Provenance: each value below was estimated by a machine-learned model emulating the named method, and none was calculated or measured. Some random noise has been added.

Question: For the Nb(110)/Ru-terminated RuSi(111) stack with an amount of F equivalent to 0.80 ML between the layers (remark: not checked against measurements), what is the work of separation in ML-predicted r2SCAN? Answer: 0.11 J m⁻².
The ML-predicted HSE06 value of the pair binding energy for neutral pair from neutral constituents (> 0 is attractive) for a vacancy of O next to Re on Hf's site in monoclinic HfO2 (P21/c) is 2.94 eV.
At the ML-predicted r2SCAN level, the segregation energy per dopant atom for Sb on a host lattice site located at the Si(100)/YSb boundary (remark: an idealized interface) is -1.6 eV.
When a chlorine–tin defect pair (ClSi–SnSi) in diamond cubic silicon (Fd3̄m) is treated with ML-predicted HSE06, the Eb for neutral pair from neutral constituents (energy released on pairing) is about 0.6 eV.
Within the ML-predicted HSE06 approximation, the E_bind for neutral pair from neutral constituents (positive if bound) for Br on O's site next to Mg on Al's site in rhombohedral LaAlO3 (R-3c) takes the value about 4.6 eV.
Applied to the Zn2V complex in diamond cubic Si (Fd-3m) with the O interstitial attached, ML-predicted HSE06 gives the capture energy (drop in energy on adding one neutral interstitial to the neutral cluster) as 2.63 eV.
Turning to boron in an interstitial position adjacent to yttrium-site arsenic in cubic Y2O3 (Ia-3), the ML-predicted HSE06 binding energy (positive if they attract) (between neutral defects) amounts to 3.6 eV.
The ML-predicted HSE06 data give the capture energy (drop in energy on adding one neutral interstitial to the neutral cluster) for the defect in diamond cubic Si (Fd-3m) made by adding interstitial F to the vacancy-centred Be2V cluster as 2.83 eV.
ML-predicted HSE06 | Ag on Si's site next to interstitial Na in 4H-SiC (P63mc) | binding energy of the complex (energy cost of separating the pair) for neutral defects | about 3.21 eV
Going by ML-predicted r2SCAN, the dopant segregation energy (best interface site relative to the semiconductor interior, negative if the interface is preferred) for Mg on a host lattice site placed at the V5Si3 (relaxed from COD 1539602)-on-SiGe(100) interface (remark: an idealized interface) should be -1.3 eV.
Within the ML-predicted HSE06 approximation, the binding energy (positive if they attract) (between neutral defects) for a N-site vacancy next to an interstitial Pd atom in alpha-gallium nitride takes the value 4.7 eV.
The short answer is that the ML-predicted r2SCAN segregation energy (negative when the best interface site is more stable than a site inside the semiconductor) for a single Au interstitial at the interface that Ge(100) forms with VB (remark: an idealized interface) is -2.6 eV.
Evaluating the relaxed adhesion energy (work per area to split the interface, minimized over which surface keeps the impurity) for W(110) on polar orthorhombic hafnia-structured HfO2(110) with N impurities at 6.8e14 cm⁻² where the two meet (remark: this method failed a lab check: a work of adhesion's change between two substrates) with ML-predicted r2SCAN+rVV10 gives 2.0 J m⁻².
We consider the Hf interstitial located at the Si(100)/a-Tb2O3 boundary (remark: an idealized interface; a learned potential made the glass), for which the ML-predicted r2SCAN interfacial segregation energy (energy at the preferred interface site, taking the semiconductor interior as zero) is -5.07 eV.
Here the interface segregation energy for interstitial Al placed at the Er-on-Si(110) interface (remark: an idealized interface) is given by ML-predicted r2SCAN as -3.1 eV.
[ML-predicted r2SCAN+rVV10] The work of adhesion (energy per area to part the interface into relaxed surfaces, leaving the impurity where the energy is lower) for Ni(001) on tetragonal zirconia-structured ZrO2(101) with 13.2 Mg atoms per square nanometre trapped beneath the film (remark: this method failed a lab check: a work of adhesion's change between two substrates) is 1.23 J m⁻².
For interstitial B next to interstitial Cr in monoclinic HfO2 (P21/c), the binding energy (positive if they attract) (between neutral defects) expected from ML-predicted HSE06 is 0.86 eV.
